Machine-learning estimates, not calculations

surrogate r²SCAN run on O₂Ti in I4₁/amd, tungsten diffusing interstitially, anatase, q = +3 finished: migration barrier = 1.75 eV
ML-estimated HSE06 run on Cu₂O in Pn3̄m, silicon diffusing interstitially, cuprite, q = +4 finished: migration barrier = 1.02 eV
estimated HSE06 run on C in Fd-3m, Be on C's site next to interstitial Fe finished: binding energy (positive if they attract) (Be_C(0) + Fe_i(+1) → Be_C–Fe_i(+1)) = 4.53 eV
ML-predicted HSE06 run on molybdenite (MoS₂) in P6₃/mmc, substitutional carbon impurity at the sulfur site adjacent to a substitutional zinc impurity at the molybdenum site finished: binding energy (positive if they attract) (C_S(0) + Zn_Mo(0) → C_S–Zn_Mo(0)) = 1.11 eV
surrogate HSE06 run on monoclinic HfO₂, substitutional nitrogen impurity at the oxygen site adjacent to a substitutional rhenium impurity at the hafnium site (remark: shallow levels aren't counted) finished: transition level above valence band (+2/+1) = 2.45 eV
ML-HSE06 run on alpha-quartz GeO₂, substitutional phosphorus impurity at the germanium site adjacent to a substitutional strontium impurity at the germanium site (remark: shallow levels aren't counted) finished: transition level above valence band (+1/0) = 1.65 eV
estimated HSE06 run on 4H-SiC in P63mc, C on Si's site next to interstitial vanadium (V, which isn't a vacancy) finished: binding energy (positive if they attract) (Fermi level at mid-gap) = 1.87 eV
surrogate HSE06 run on hexagonal La₂O₃, substitutional beryllium impurity at the lanthanum site adjacent to a substitutional nitrogen impurity at the oxygen site finished: binding energy (positive if they attract) (Be_La(-1) + N_O(+3) → Be_La–N_O(+2)) = 2.04 eV
ML-HSE06 run on alpha-Al₂O₃, substitutional zinc impurity at the aluminum site adjacent to carbon at an interstitial site finished: binding energy (positive if they attract) (Zn_Al(-1) + C_i(+2) → Zn_Al–C_i(+1)) = 1.46 eV
ML-r²SCAN run on SeZn in F4̄3m, tungsten diffusing interstitially, zinc-blende, q = 0 finished: migration barrier = 1.15 eV
ML-HSE06 run on zinc-blende SZn in F4̄3m, substitutional lithium impurity at the zinc site adjacent to a substitutional phosphorus impurity at the zinc site finished: binding energy (positive if they attract) (between neutral defects) = 3.04 eV
estimated r²SCAN run on O₂Zr in P2₁/c, cobalt diffusing interstitially, monoclinic, q = +3 finished: migration barrier = 3.26 eV